Calculated results with some random noise added

Q: What does approximate HSE06 give for an extra O atom between lattice sites as a nearest neighbour of the In_Si substitutional defect in diamond cubic Si in Fd-3m?
A: The binding energy for In_Si(-1) + O_i(0) → In_Si–O_i(-1) is 0.2 eV.

Q: What does approximate HSE06 give for the first-neighbour pair formed by the Sr-on-Hf substitution and Nb on the Hf sublattice in monoclinic HfO2 in P21/c (remark: the host may rearrange around Sr_Hf(0))?
A: The binding energy, neutral complex from neutral partners is 2.7 eV.

Q: What does approximate HSE06 give for carbon at an oxygen site next to a hafnium atom occupying an indium site in bixbyite In2O3 (remark: C_O–Hf_In(+7) may not be converged; C_O(+6) may not be converged)?
A: The fixed-charge binding energy (q = +7) is -2.45 eV.

Q: What does approximate HSE06 give for N on O's site next to a vacancy of O in litharge-type SnO?
A: The binding energy of the -1 complex is 0.43 eV.

Task: estimate the approximate HSE06 result for a vacant nitrogen site beside magnesium replacing a silicon atom in β-Si3N4 in P63/m.
Answer: complex binding energy with E_F at the valence band's top 2.93 eV

Task: estimate the approximate HSE06 result for the 1NN complex of substitutional In on the Ga site with a single Zn atom replacing Ga in β-Ga2O3.
Answer: binding energy when E_F lies at the host's own trapped hole's level 0.17 eV

Q: What does approximate HSE06 give for substitutional calcium on the gallium sublattice next to the nitrogen vacancy in wurtzite GaN?
A: The binding energy for E_F pinned at the conduction band's bottom is 1.3 eV.

Task: estimate the approximate HSE06 result for a complex of Ga substituting for Ge and an In atom occupying a Ge site in alpha-Ge.
Answer: stabilization energy of the pair in Ga_Ge(-1) + In_Ge(-1) → Ga_Ge–In_Ge(-2) -0.51 eV

Task: estimate the approximate HSE06 result for the 1NN complex of F occupying one O site with Sn on the Zn sublattice in wurtzite ZnO in P63mc.
Answer: pair binding energy for a Fermi level at the valence band's top -0.85 eV

Task: estimate the approximate HSE06 result for a V_C vacancy beside Be at a C site in diamond.
Answer: energy lowering upon pairing, Be_C(0) + v_C(0) → Be_C–v_C(0) 5.05 eV

Task: estimate the approximate HSE06 result for substitutional Sr on the Hf site paired with N substituting for O at nearest-neighbour distance in Hf0.5Zr0.5O2 in hafnia's polar orthorhombic form, with Hf and Zr in alternate (001) planes.
Answer: complex binding energy for total charge +2 2.47 eV

Q: What does approximate HSE06 give for P replacing a Si atom paired with interstitial O in alpha-quartz SiO2?
A: The complex binding energy, P_Si(+1) + O_i(-2) → P_Si–O_i(-1) is 2.7 eV.

Q: What does approximate HSE06 give for Al on Si's site next to Cl on C's site in 4H-SiC?
A: The binding energy (positive if they attract) (Fermi level at the valence band's top) is 1.69 eV.

Task: estimate the approximate HSE06 result for the V_Ti-H_i complex in anatase TiO2 (remark: the host may rearrange around v_Ti–H_i(0); the host may rearrange around v_Ti(0)).
Answer: neutral-state association energy 2.31 eV

Task: estimate the approximate HSE06 result for the Al-on-Si substitution and Ti occupying one Hf site on neighbouring sites in zircon-type HfSiO4.
Answer: binding energy of the -2 complex 0.03 eV

Q: What does approximate HSE06 give for a fluorine atom occupying an oxygen site next to silicon in place of one aluminum atom in rhombohedral LaAlO3?
A: The charge-conserving binding energy for F_O(+1) + Si_Al(+1) → F_O–Si_Al(+2) is -0.05 eV.

Task: estimate the approximate HSE06 result for B at a site normally held by Ga adjacent to B occupying one Ga site in ZB GaAs.
Answer: charge-neutral pair binding energy 0.2 eV

Task: estimate the approximate HSE06 result for Zr at a site normally held by Sc adjacent to a single N atom replacing O in cubic Sc2O3.
Answer: neutral binding energy 3.17 eV

Q: What does approximate HSE06 give for C on O's site next to Ga on Zr's site in monoclinic ZrO2?
A: The binding energy with the Fermi level at mid-gap is 2.91 eV.

Task: estimate the approximate HSE06 result for a complex of an interstitial F atom and one Al atom in place of a host Zn atom at nearest-neighbour separation in crystalline InGaZnO4, with Ga and Zn ordered in rows (remark: F_i can rearrange into a lower defect).
Answer: Fermi-level-dependent binding energy at mid-gap 0.8 eV